Machine-learning estimates, not calculations

ML-estimated r²SCAN+rVV10 run on CdZnTe2(112) [zincblende (110)] covered by Zr2Si(101) (remark: this method failed a lab check: work of separation) finished: work of separation = 1.76 J/m²
ML-estimated r²SCAN+rVV10 run on cubic ZrO2(110) covered by Sr2PdO3(001) finished: work of separation = 1.79 J/m²
ML-estimated r²SCAN+rVV10 run on ZnSe(110) covered by ZnCr2O4(110) finished: work of separation = 1.11 J/m²
ML-estimated r²SCAN+rVV10 run on Fm-3m NbN(100) on C2/m In2Si2O7(010) (remark: this method failed a lab check: work of separation) finished: work of separation = 2.12 J/m²
ML-estimated r²SCAN+rVV10 run on Ag(110) covered by TiSb2(110) finished: work of separation = 1.74 J/m²
ML-estimated r²SCAN+rVV10 run on GdAlO3(001) covered by PbTi3O7(100) finished: work of separation = 1.78 J/m²
ML-estimated r²SCAN+rVV10 run on tetragonal MoO2(100) covered by MnPt(101) finished: work of separation = 1.62 J/m²
ML-estimated r²SCAN+rVV10 run on RuAl(100) covered by HfB2(11-20) finished: work of separation = 6.34 J/m²